ML-r2SCAN with HSE06's shift predicts that amorphous SiHfZrOxNy (Si:Hf:Zr = 40:35:25, O:N = 50:50) (remark: a learned potential made the glass; this method failed a lab check) has an estimated Tauc gap of 3.5 eV. ML-r2SCAN with HSE06's shift gives amorphous Ta67Ti19Hf14 oxide (remark: a learned potential made the glass; this method failed a lab check) an estimated Tauc gap of 4.4 eV. ML-r2SCAN with HSE06's shift predicts that amorphous AlBaOxNy (Al:Ba = 65:35, O:N = 70:30) (remark: a learned potential made the glass; this method failed a lab check) has an estimated Tauc gap of 3.7 eV. ML-r2SCAN with HSE06's shift gives amorphous Ge₀.₂₈Te₀.₅Se₀.₂₂ (remark: a learned potential made the glass; this method failed a lab check) an estimated Tauc gap of 0.8 eV. ML-r2SCAN with HSE06's shift gives amorphous B₀.₁₇Se₀.₈₃ (remark: a learned potential made the glass; this method failed a lab check) an estimated Tauc gap of 1.6 eV. ML-r2SCAN with HSE06's shift gives amorphous BaNbOxNy (Ba:Nb = 55:45, O:N = 88:12) (remark: a learned potential made the glass; this method failed a lab check) an estimated Tauc gap of 4.3 eV. ML-r2SCAN with HSE06's shift predicts that amorphous Ta₀.₈₂Ga₀.₁₈O₂.₃₂ (remark: a learned potential made the glass; this method failed a lab check) has an estimated Tauc gap of 4.7 eV. ML-r2SCAN with HSE06's shift gives amorphous Al59Ni34La7 oxide (remark: a learned potential made the glass; this method failed a lab check) an estimated Tauc gap of 4.8 eV.